ZrSiTe–1L ZrNCl interface by ML-r2SCAN+rVV10 with HSE06 band edges (remark: this method failed a lab check) => electron barrier 0.34 eV
Cu(110)–1L PtS₂ interface by ML-r2SCAN+rVV10 with HSE06 band edges (remark: this method failed a lab check) => electron barrier 0.99 eV
Al(110)–1L PdSe₂ interface by ML-r2SCAN+rVV10 with HSE06 band edges (remark: this method failed a lab check) => electron barrier 0.87 eV
monolayer PbI2 on Ru(10-10) by ML-r2SCAN+rVV10 with HSE06 band edges (remark: this method failed a lab check) => electron barrier 0.20 eV
RuAl(110)–1L PtSe₂ interface by ML-r2SCAN+rVV10 with HSE06 band edges (remark: this method failed a lab check) => electron barrier 1.11 eV
RhTe₂–1L MoSSe (Se side down) interface by ML-r2SCAN+rVV10 with HSE06 band edges (remark: this method failed a lab check) => electron barrier 1.19 eV
RhTe₂–1L PdS₂ interface by ML-r2SCAN+rVV10 with HSE06 band edges (remark: this method failed a lab check) => electron barrier 0.96 eV
Ti₂CCl₂–1L PtS₂ interface by ML-r2SCAN+rVV10 with HSE06 band edges (remark: this method failed a lab check) => electron barrier 0.49 eV
Ni(111)–1L BiOI interface by ML-r2SCAN+rVV10 with HSE06 band edges (remark: this method failed a lab check) => electron barrier -0.56 eV
Zn(0001)–1L MoTe₂ interface by ML-r2SCAN+rVV10 with HSE06 band edges (remark: this method failed a lab check) => electron barrier 0.49 eV
Cu(110)–1L ZrS₃ interface by ML-r2SCAN+rVV10 with HSE06 band edges (remark: this method failed a lab check) => electron barrier 0.22 eV
Sn(100)–1L BiOI interface by ML-r2SCAN+rVV10 with HSE06 band edges (remark: this method failed a lab check) => electron barrier -0.34 eV